A fitted model's guesses for possibly hypothetical materials

ML-HSE06 gives a native O interstitial in CsAsO3 [P-1] (remark: further charges may be stable) an ε(0/1-) − Ev of 2.77 eV.
ML-r2SCAN with HSE06 band edges gives Mg on Be's site in Be2Ge2AsP3 [C2] (remark: further charges may be stable) an ε(0/1-) − Ev of 1.91 eV.
ML-r2SCAN+rVV10 with HSE06 band edges gives a native S interstitial in K3Bi3ZrS8 [R-3m] (remark: further charges may be stable) an ε(0/1-) − Ev of 1.68 eV.
ML-r2SCAN+rVV10 with HSE06 band edges gives N on Se's site in InAlSe3 [C2/m] (remark: further charges may be stable) an ε(0/1-) − Ev of 0.31 eV.